Machine-learning estimates, not calculations

| Compound | Method | Work of separation per unit area [J m-2] |
|---|---|---|
| I41/amd Sn(110) on R-3m Bi(01-12) | estimated r2SCAN+rVV10 | 0.8 |